ML estimates for possibly hypothetical materials

AlSb₀.₉₃₇₅As₀.₀₆₂₅/Al₀.₂₅In₀.₇₅As heterostructure on a (001) InAs substrate | ML-HSE06+SOC (remark: this method failed a lab check) | valence-band offset (AlAs₀.₀₆₂₅Sb₀.₉₃₇₅ minus In₀.₇₅Al₀.₂₅As) 0.25 eV
In0.4375Ga0.5625As/In0.4375Al0.5Ga0.0625As0.6875P0.3125 on GaAs(001) | ML-HSE06+SOC (remark: this method failed a lab check) | valence-band offset (In₀.₄₃₇₅Ga₀.₅₆₂₅As minus In₀.₄₃₇₅Al₀.₅Ga₀.₀₆₂₅As₀.₆₈₇₅P₀.₃₁₂₅) 0.45 eV
Ga₀.₈₁₂₅In₀.₁₈₇₅P/Al₀.₃₁₂₅Ga₀.₆₈₇₅As₀.₈₁₂₅P₀.₁₈₇₅ heterostructure on a (001) In₀.₁₂₅Ga₀.₈₇₅As substrate | ML-HSE06+SOC (remark: this method failed a lab check) | valence-band offset (In₀.₁₈₇₅Ga₀.₈₁₂₅P minus Al₀.₃₁₂₅Ga₀.₆₈₇₅As₀.₈₁₂₅P₀.₁₈₇₅) -0.11 eV
GaSb₀.₅As₀.₅/aluminum antimonide heterostructure on a (001) InAs substrate | ML-HSE06+SOC (remark: this method failed a lab check) | valence-band offset (GaAs₀.₅Sb₀.₅ minus AlSb) 0.29 eV
indium phosphide/Ga₀.₃₇₅In₀.₆₂₅As heterostructure on a (001) GaAs substrate | ML-HSE06+SOC (remark: this method failed a lab check) | valence-band offset (InP minus In₀.₆₂₅Ga₀.₃₇₅As) -0.52 eV
Ge0.875Sn0.125/In0.3125Al0.1875Ga0.5P on Si0.25Ge0.75(001) | ML-HSE06+SOC (remark: this method failed a lab check) | valence-band offset (Ge₀.₈₇₅Sn₀.₁₂₅ minus In₀.₃₁₂₅Al₀.₁₈₇₅Ga₀.₅P) 1.37 eV
Si₀.₃₇₅Ge₀.₅₉₃₇₅Sn₀.₀₃₁₂₅/Ge₀.₇₅Si₀.₂₅ heterostructure on a (110) Ge substrate | ML-HSE06+SOC (remark: this method failed a lab check) | valence-band offset (Si₀.₃₇₅Ge₀.₅₉₃₇₅Sn₀.₀₃₁₂₅ minus Si₀.₂₅Ge₀.₇₅) -0.05 eV
Zn0.75Cd0.25Te/In0.5625Ga0.4375As on GaSb(001) | ML-HSE06+SOC (remark: this method failed a lab check) | valence-band offset (Zn₀.₇₅Cd₀.₂₅Te minus In₀.₅₆₂₅Ga₀.₄₃₇₅As) -0.18 eV
Ga₀.₃₇₅In₀.₆₂₅As/Al₀.₆₈₇₅In₀.₃₁₂₅As heterostructure on a (110) GaAs substrate | ML-HSE06+SOC (remark: this method failed a lab check) | valence-band offset (In₀.₆₂₅Ga₀.₃₇₅As minus In₀.₃₁₂₅Al₀.₆₈₇₅As) 0.47 eV
In0.75Ga0.25P/Zn0.5Cd0.5S0.125Se0.625Te0.25 on InAs0.9375P0.0625(110) | ML-HSE06+SOC (remark: this method failed a lab check) | valence-band offset (In₀.₇₅Ga₀.₂₅P minus Zn₀.₅Cd₀.₅S₀.₁₂₅Se₀.₆₂₅Te₀.₂₅) 0.27 eV
Si/In0.125Al0.5625Ga0.3125As on Si(001) | ML-HSE06+SOC (remark: this method failed a lab check) | valence-band offset (Si minus In₀.₁₂₅Al₀.₅₆₂₅Ga₀.₃₁₂₅As) -0.28 eV
Ge/In0.125Al0.6875Ga0.1875As0.125P0.875 on GaAs(001) | ML-HSE06+SOC (remark: this method failed a lab check) | valence-band offset (Ge minus In₀.₁₂₅Al₀.₆₈₇₅Ga₀.₁₈₇₅As₀.₁₂₅P₀.₈₇₅) 1.31 eV
indium antimonide/cadmium selenide heterostructure on a (001) In₀.₃₁₂₅Al₀.₆₈₇₅As₀.₄₃₇₅Sb₀.₅₆₂₅ substrate | ML-HSE06+SOC (remark: this method failed a lab check) | valence-band offset (InSb minus CdSe) 1.75 eV
Sn₀.₁₂₅Ge₀.₈₇₅/Ge₀.₃₄₃₇₅Si₀.₆₅₆₂₅ heterostructure on a (110) GaAs substrate | ML-HSE06+SOC (remark: this method failed a lab check) | valence-band offset (Ge₀.₈₇₅Sn₀.₁₂₅ minus Si₀.₆₅₆₂₅Ge₀.₃₄₃₇₅) 0.67 eV
In0.5Ga0.5As0.5625P0.4375/In0.4375Ga0.5625As on In0.375Ga0.625As(001) | ML-HSE06+SOC (remark: this method failed a lab check) | valence-band offset (In₀.₅Ga₀.₅As₀.₅₆₂₅P₀.₄₃₇₅ minus In₀.₄₃₇₅Ga₀.₅₆₂₅As) -0.17 eV
Al₀.₅In₀.₅As/Hg₀.₀₆₂₅Mg₀.₉₃₇₅S₀.₅₆₂₅Te₀.₄₃₇₅ heterostructure on a (001) InP substrate | ML-HSE06+SOC (remark: this method failed a lab check) | valence-band offset (In₀.₅Al₀.₅As minus Hg₀.₀₆₂₅Mg₀.₉₃₇₅S₀.₅₆₂₅Te₀.₄₃₇₅) 0.58 eV
AlSb₀.₅As₀.₅/In₀.₆₈₇₅Al₀.₀₆₂₅Ga₀.₂₅As₀.₇₅P₀.₂₅ heterostructure on a (110) AlAs₀.₅Sb₀.₅ substrate | ML-HSE06+SOC (remark: this method failed a lab check) | valence-band offset (AlAs₀.₅Sb₀.₅ minus In₀.₆₈₇₅Al₀.₀₆₂₅Ga₀.₂₅As₀.₇₅P₀.₂₅) 0.06 eV
Al₀.₇₅In₀.₂₅As/Mg₀.₉₃₇₅Cd₀.₀₆₂₅S heterostructure on a (110) InP substrate | ML-HSE06+SOC (remark: this method failed a lab check) | valence-band offset (In₀.₂₅Al₀.₇₅As minus Cd₀.₀₆₂₅Mg₀.₉₃₇₅S) 2.06 eV
AlSb₀.₈₇₅As₀.₁₂₅/In₀.₃₁₂₅Al₀.₆₂₅Ga₀.₀₆₂₅Sb heterostructure on a (110) In₀.₁₂₅Al₀.₈₇₅Sb substrate | ML-HSE06+SOC (remark: this method failed a lab check) | valence-band offset (AlAs₀.₁₂₅Sb₀.₈₇₅ minus In₀.₃₁₂₅Al₀.₆₂₅Ga₀.₀₆₂₅Sb) -0.22 eV
Si0.5Ge0.5/Zn0.125Mg0.875S on AlAs(110) | ML-HSE06+SOC (remark: this method failed a lab check) | valence-band offset (Si₀.₅Ge₀.₅ minus Zn₀.₁₂₅Mg₀.₈₇₅S) 2.46 eV
In0.3125Ga0.6875As/Cd0.4375Mg0.5625S0.375Se0.625 on InP(001) | ML-HSE06+SOC (remark: this method failed a lab check) | valence-band offset (In₀.₃₁₂₅Ga₀.₆₈₇₅As minus Cd₀.₄₃₇₅Mg₀.₅₆₂₅S₀.₃₇₅Se₀.₆₂₅) 1.54 eV
AlSb₀.₀₆₂₅P₀.₉₃₇₅/Ga₀.₀₆₂₅In₀.₉₃₇₅As heterostructure on a (001) GaAs substrate | ML-HSE06+SOC (remark: this method failed a lab check) | valence-band offset (AlP₀.₉₃₇₅Sb₀.₀₆₂₅ minus In₀.₉₃₇₅Ga₀.₀₆₂₅As) -0.92 eV
Ge₀.₂₅Si₀.₇₅/Sn₀.₁₂₅Si₀.₈₇₅ heterostructure on a (001) Si substrate | ML-HSE06+SOC (remark: this method failed a lab check) | valence-band offset (Si₀.₇₅Ge₀.₂₅ minus Si₀.₈₇₅Sn₀.₁₂₅) -0.24 eV
Al₀.₆₂₅Ga₀.₃₇₅As₀.₂₅Sb₀.₇₅/Al₀.₄₃₇₅Ga₀.₅₆₂₅As₀.₄₃₇₅Sb₀.₅₆₂₅ heterostructure on a (001) GaAs substrate | ML-HSE06+SOC (remark: this method failed a lab check) | valence-band offset (Al₀.₆₂₅Ga₀.₃₇₅As₀.₂₅Sb₀.₇₅ minus Al₀.₄₃₇₅Ga₀.₅₆₂₅As₀.₄₃₇₅Sb₀.₅₆₂₅) 0.14 eV